Surrogate-model predictions

formula, method, remark, work of separation per unit area [J/m²]
Ca(110) on SnO(001), surrogate r2SCAN+rVV10, this method failed a lab check: work of separation, 0.68
Ac(110) on TaB2(10-11), surrogate r2SCAN+rVV10, -, 2.12
Pm-3m LiTl(100) on Pna21 ZnSiN2(100), surrogate r2SCAN+rVV10, this method failed a lab check: work of separation, 1.8
ScPd3(110) on ZnSiAs2(101), surrogate r2SCAN+rVV10, this method failed a lab check: work of separation, 2.1
Cu6Sn5(100) on BaGeF6(01-12), surrogate r2SCAN+rVV10, this method failed a lab check: work of separation, 0.46
Na(100) on ScAl3(111), surrogate r2SCAN+rVV10, -, 0.85
P4/mmm BaNb7O9(001) on P63/mmc Ta2GaC(0001), surrogate r2SCAN+rVV10, -, 2.03
CuAlS2(110) on La2Zr2O7(110), surrogate r2SCAN+rVV10, -, 0.98
Fd-3m LuIr2(110) on P63/mmc Hf(0001), surrogate r2SCAN+rVV10, -, 5.31
Rb2S(110) on cubic GaN(110), surrogate r2SCAN+rVV10, -, 0.89
TaB2(10-12) on BaZnO2(01-12), surrogate r2SCAN+rVV10, this method failed a lab check: work of separation, 1.91
Fm-3m Ca(111) on C2/m TiO(001), surrogate r2SCAN+rVV10, -, 2.16